# Approximate values from a learned model for materials that may not exist (not calculations)

| formula | space group | case | method | result |
|---|---|---|---|---|
| monoclinic Al$_5$GeTe$_5$(010) slab | #12 | - | ML-RPBE | adsorption energy of OOH calculated with the RPBE functional 2.71 eV |
| monoclinic K$_2$PrSbS$_4$(20$\bar{1}$) slab | #8 | - | ML-RPBE | adsorption energy of atomic hydrogen at the GGA-RPBE level 0.77 eV |
| orthorhombic BaGeN$_2$(100) slab | #64 | - | ML-RPBE | adsorption energy of atomic hydrogen at the GGA-RPBE level 0.17 eV |
| tetragonal Pd$_3$Be$_2$Si(110) slab | #123 | - | ML-RPBE | adsorption energy of CO calculated with the RPBE functional -0.71 eV |
| orthorhombic Ti$_2$Ga$_3$Ir(131) slab | #65 | - | ML-DFT-r2SCAN | adsorption energy E$_{ads}$ of O at the r2SCAN level -2.03 eV |
| In2Pd5Al | Pbam | (201) surface | an ML model of the study of adsorption in HSE06 (starting from r2SCAN's structures) | HSE06 adsorption energy of CH$_3$ 0.78 eV |
| monoclinic Mg$_2$B$_3$(20$\bar{1}$) slab | #12 | - | an ML model of the study of adsorption in HSE06 (starting from r2SCAN's structures) | HSE06-calculated sulfur adsorption energy ΔE_S -2.09 eV |
| rhombohedral Ti$_2$V$_3$Cr(0001) slab | #166 | - | an ML model of the study of adsorption in HSE06 (starting from r2SCAN+rVV10's structures) | HSE06 adsorption energy of CO -3.40 eV |